Neural-network predictions for real and hypothetical materials (not calculations):

monoclinic In1 Te6 Y3 in C2/m, at 300 kelvin
functional: ML-r2SCAN meta-GGA
upper cut-off frequency enclosing 50% of the integrated spectral thermal conductivity κ(ω): 26.8 1/cm

YAl3N4 in P63mc, at 300 K
functional: ML-r2SCAN meta-GGA
upper cut-off frequency enclosing 50% of the integrated spectral thermal conductivity κ(ω): 110 1/cm